Cs4NaNp3O12 (space group C2, monoclinic) | ML-r2SCAN shifted to the HSE06 gap | long-wavelength index of refraction 1.92
BaInBS4 (space group P21/c, monoclinic) | ML-r2SCAN shifted to the HSE06 gap | long-wavelength index of refraction 2.26